Output of a DFT surrogate:

According to ML-r2SCAN+rVV10, the Cu(111)/Si-terminated A15-structured Mo3Si(110) interface (remark: this method failed a lab check) has a work of separation (WoS) of 3.2 J/m^2.

At the ML-r2SCAN+rVV10 level, P213 CoSi(110) on P-4m2 Ga2AsP(112) [zincblende (110)], fit 2 (remark: this method failed a lab check) shows a work of interfacial separation of 1.5 J/m^2.

At the ML-r2SCAN+rVV10 level, amorphous Ti–B–C–H (9 at.% Ti, 62 at.% B, 17 at.% C and 12 at.% H, density 2.819 g/cm³) (remark: a learned potential made the glass) shows a modulus of elasticity of 449 GPa.

At the ML-r2SCAN level, GaAs(001) contacted by RuZn3 shows an interfacial energy γ of 0.9 J/m^2.

At the ML-r2SCAN level, zinc iron telluride (ZnFe2Te4) (I-4) (remark: without LO-TO splitting) shows a highest phonon wavenumber at q = 0 (without LO–TO splitting) of 226 1/cm.

At the ML-r2SCAN level, Si6Au5Cu (Cmmm) shows a heat of formation of 0.1 eV atom⁻¹.

According to ML-r2SCAN, a neutral Si vacancy in WRh4Si3 (P4/mmm) (Si-rich) has a ΔE_f of 1.8 eV.

According to ML-LDA, niobium telluride (Nb2Te) (P4/nmm) has a bulk elastic modulus of 80 GPa.

At the ML-HSE06 level, amorphous Si56Y38Ti6 oxynitride with 31% N (remark: a learned potential made the glass) shows a predicted E_g including tail states of 3.7 eV.

At the ML-r2SCAN+rVV10 level, the (100) surface of TlAlI4 (P21/c) (from the bulk band edges) shows a VBM depth below vacuum of 6.6 eV.

At the ML-r2SCAN with HSE06 band edges level, a cadmium atom occupying an indium lattice site in indium oxide (In2O3) (Ia-3) (remark: further charges may be stable) shows an acceptor ionization energy (0/−) of 1.1 eV.

According to ML-r2SCAN+U, Ce2O2FBr (P4mm) has an effective mass of holes of 26 m_0.

At the ML-r2SCAN level, a C12OBr10(01-2) slab (P-1) shows a surface formation energy of 0.1 J/m^2.

According to ML-r2SCAN, Mo3S4 on GaN(0001) has an interfacial energy γ of 1.6 J/m^2.

At the ML-HSE06 level, Sb2MoO8 (Cmcm) shows a predicted bandgap of 2.2 eV.

According to ML-HSE06, an Y6Nb3B5O24(102) slab (P-1) (from the bulk band edges) has a VBM depth below vacuum of 8.0 eV.

According to ML-HSE06, a chromium atom occupying a gallium lattice site in chalcopyrite GaAlP2 (remark: further charges may be stable) has a charge-state transition level (+/0) referenced to the VBM of 0.4 eV.

According to an ML model of the study of a defect (r2SCAN+rVV10, against HSE06's band edges), the hydrogen interstitial in magnesium mercury cadmium selenide (MgHg2Cd2Se5) (I-4m2) (remark: further charges may be stable) has a defect formation energy at mid-gap under the most favorable growth conditions of 1.0 eV.

According to ML-r2SCAN+rVV10, BaAl4Ge2Sb6 (P21/c) has an effective mass of electrons of 0.4 m_0.

At the ML-r2SCAN+rVV10 level, the Tl(0001)/fluorite-structured CaF2(111) interface (remark: this method failed a lab check) shows a work of separation (WoS) of 0.3 J/m^2.

At the ML-HSE06 level, interstitial O in BaCoPuO5 (C2/c) (remark: further charges may be stable) shows a charge-state transition level (+/0) referenced to the VBM of 0.8 eV.

At the ML-r2SCAN level, K3HTe (Pm-3m) shows a bulk elastic modulus of 17 GPa.

At the ML-r2SCAN level, a neutral Ga vacancy in LaCa2Ga2 (P4/nmm) (Ga-rich) shows a ΔE_f of 1.3 eV.

At the ML-RPBE level, the (001) surface of Tm3H5 (C2/m) shows a N adsorption energy (RPBE) of -1.6 eV.

At the ML-r2SCAN with HSE06 band edges level, a sulfur atom occupying a fluorine lattice site in CaGeF6 (R-3) (at the defect's most favorable μ limit) (remark: further charges may be stable) shows an E_form (E_F at midgap) of 2.5 eV.

At the ML-r2SCAN level, the Au-Zn-Al compound AuZn14Al (Amm2) shows a plasma energy ħω_p of 7.3 eV.

According to ML-r2SCAN with hybrid band edges, the a-Ga0.6Bi0.4O0.91N0.39/InGaAs2 insulator-semiconductor interface (remark: a learned potential made the glass; this method failed a lab check) has a conduction band offset (CBO, the insulator minus the semiconductor) of 1.1 eV.

According to ML-r2SCAN and r2SCAN+rVV10, tin oxide (SnO) (Pca21) has a static dielectric constant of 11.

According to ML-r2SCAN, crystalline Zr3TaC4 on top of a-ZrO2, with 2 O/nm² at the interface (remark: a learned potential made the glass; this method failed a lab check) has an effective work function of the metal on the dielectric of 3.6 eV.

At the ML-r2SCAN+rVV10 level, amorphous tantalum titanium niobium oxide (Ti/(Ta+Ti+Nb) = 0.09, Nb/(Ta+Ti+Nb) = 0.07) (remark: a learned potential made the glass) shows a dens. of 7.0 g/cm^3.

According to ML-r2SCAN, La6PdGe2S14 (P2/c) has an effective mass of electrons of 5 m_0.

At the ML-r2SCAN+rVV10 level, Cu3Au(111) on Li2SiO3(100) (lithium metasilicate structure) (remark: this method failed a lab check) shows a work of separation (WoS) of 0.5 J/m^2.